According to ML-HSE, Na2Sr3U2Fe6I36 in Cc has an electronic dielectric constant of 4.43.